ML estimates for possibly hypothetical materials.

[ML-r2SCAN+U and HSE06] Nb2FeAgO7 (P21/c, No. 14): static dielectric constant κ = 33.8
[ML-DFT (r2SCAN)] Ti3As4O14 (11-1) (P21/c, No. 14): E_surf = 0.59 J/m^2